Estimates, from a fitted model

# ML-estimated longitudinal speed of sound [m/s]
TiFe0.665Ni0.3Co0.2Sb (F-43m) = 5514
HfMg2O4 = 6615
LaCuW = 3530
SiC0.867N0.15B0.015 (P6_3mc) = 11621
Cu3Ga3Hg3Mn2Te13 = 3111
Br5K3Mg = 3049